crystal  space group  theory  surface energy [J/m2]
(112)-oriented UCrAu5 surface  P4/mmm  ML-r2SCAN  1.11